Output of a DFT surrogate for real and hypothetical materials.

FeNi12Sn3 (P4/mmm, No. 123) by ML-DFT-r2SCAN -> room-temperature resistivity 29.4 micro-ohm cm
Hf2TiSe3 (P6_3/mmc, No. 194) by ML-DFT-r2SCAN -> room-temperature resistivity 74 micro-ohm cm
La4Si4IrPd3 (C2/c, No. 15) by ML-PBEsol + spin-orbit coupling -> room-temperature resistivity 125 micro-ohm cm
Mg6Sn2Ge (Pnma, No. 62) by ML-DFT-r2SCAN -> room-temperature resistivity 62 micro-ohm cm
Hf2Zn9Ni4Pt7 (Amm2, No. 38) by ML-DFT-r2SCAN -> room-temperature resistivity 18.5 micro-ohm cm
AlRe3WC3 (P-6m2, No. 187) by ML-DFT-PBEsol -> room-temperature resistivity 23.0 micro-ohm cm
Yb7Y3Mg14Pd (P6_3/mmc, No. 194) by ML-PBEsol + spin-orbit coupling -> room-temperature resistivity 54 micro-ohm cm
CsHg (P-1, No. 2) by ML-DFT-r2SCAN -> room-temperature resistivity 76 micro-ohm cm
NbGa3B2 (P2/c) by ML-PBEsol + spin-orbit coupling -> room-temperature resistivity 22.7 micro-ohm cm
CaTa3Te2S4 (Fdd2, No. 43) by ML-DFT-r2SCAN -> room-temperature resistivity 168 micro-ohm cm
NpCuVO (P4/nmm, No. 129) by ML-DFT-PBEsol -> room-temperature resistivity 82 micro-ohm cm
Y2MgTa7N8 (Ibam, No. 72) by ML-PBEsol + spin-orbit coupling -> room-temperature resistivity 60 micro-ohm cm
SmRhGa (Pnma, No. 62) by ML-DFT-r2SCAN -> room-temperature resistivity 59 micro-ohm cm
Zr5Mo7C11 (P6_3/mmc, No. 194) by ML-DFT-PBEsol -> room-temperature resistivity 103 micro-ohm cm
Zr2AsGe (P6_3/mmc, No. 194) by ML-DFT-PBEsol -> room-temperature resistivity 28.4 micro-ohm cm
La3RhNTe (P21/m) by ML-DFT-r2SCAN -> room-temperature resistivity 135 micro-ohm cm